These calculated values have been blurred a little, so none is exact.

The entry for the Cu–F complex (CuZn–FO) in B4 ZnO records the approximate hybrid DFT (HSE06) charge-state transition level (+/0) referenced to the VBM as 2.2 eV.
For a system consisting of the C–Mg complex (CSi–MgSi) in β-Si3N4 (#176), the approximate hybrid DFT (HSE06) charge-state transition level (0/-) referenced to the VBM is 2.33 eV.
The approximate hybrid DFT (HSE06) number for the charge-state transition level (+/0) referenced to the VBM of Be on Ga's site next to Ti on Ga's site in β-Ga2O3 (C2/m) is about 0.53 eV.
For the Hf–Si complex (HfSi–SiN) in β-Si3N4, approximate DFT (r2SCAN) gives the charge-state transition level (+/0) referenced to the VBM as 2.46 eV.
For a system consisting of the Hf–F complex (Hf_In–F_i) in InGaZnO4 (#10, long-range-ordered alloy) (remark: Hf_In–F_i(+2) can rearrange into a lower defect; the host may rearrange around Hf_In–F_i(+1); Hf_In–F_i can rearrange into a lower defect), the approximate hybrid DFT (HSE06) charge-state transition level (2+/+) referenced to the VBM is about 0.15 eV.
Modelling the La–Sr complex (LaHf–SrHf) in HfZrO4 (#7, long-range-ordered alloy) (remark: the host may rearrange around La_Hf–Sr_Hf(-1)) with approximate DFT (r2SCAN), one finds that the charge-state transition level (-/3-) referenced to the VBM is 0.57 eV.
We report the approximate PBE0 charge-state transition level (5+/2+) referenced to the VBM for the N–H complex (N_O–H_i) in baddeleyite-type HfO2 (remark: the host may rearrange around N_O–H_i(+5); N_O–H_i(+5) may not be converged) as 1.35 eV.
For the Hf–Mg complex (HfSi–MgSi) in β-Si3N4, approximate DFT (r2SCAN) gives the charge-state transition level (-/2-) referenced to the VBM as about 1.50 eV.
The predicted charge-state transition level (-/2-) referenced to the VBM for the vacancy–H complex (Vac_N–H_i) in wurtzite AlN (#186), using approximate DFT (r2SCAN), is about 4.8 eV.
With approximate PBE0, the charge-state transition level (2+/-) referenced to the VBM for the N–Si complex (NO–SiHf) in monoclinic HfO2 (#14) is about 2.33 eV.
In this work, the charge-state transition level (+/-) referenced to the VBM for a H interstitial defect (H_i) in θ-Al2O3 at the approximate DFT (r2SCAN) level is about 3.53 eV.
